Rough figures, taken from calculations and perturbed at random.

The table lists the approximate HSE06 (3−/4−) transition level below the conduction band for Mg on Si's site next to a vacancy of Si in 4H-SiC (P63mc) (remark: Mg_Si–v_Si(-3) can rearrange into a lower defect; Mg_Si–v_Si(-4) may not be converged; Mg_Si–v_Si can rearrange into a lower defect) as about -0.12 eV.
Evaluating the (+/−) transition level below the conduction band for the F-Si pair (F_O–Si_Hf) in polar orthorhombic hafnia (Pca2_1) with approximate HSE06 gives 0.8 eV.
Question: For the Li-Li pair (Li_Ga–Li_i) in monoclinic gallium(III) oxide (remark: the host may rearrange around Li_Ga–Li_i(+2)), what is the (2+/+) double donor level below the conduction band in approximate HSE06? Answer: about 3.7 eV.
The approximate HSE06 (3−/4−) transition level below the conduction band for La on Hf's site next to Ta on Hf's site in HfO2 (Pca21) (remark: some electrons of La_Hf–Ta_Hf(-4) may be the host's own; La_Hf–Ta_Hf(-4) may not be converged) is about 0.30 eV.
Property: (0/−) acceptor level below the conduction band; system: Sc on Al's site next to Ti on Al's site in wurtzite AlN (P63mc); approximate HSE06 value: 0.55 eV.
The (0/−) acceptor level below the conduction band that approximate HSE06 assigns to the Fe-Zn pair (Fe_Ga–Zn_Ga) in β-gallium(III) oxide (C2/m) is 2.73 eV.
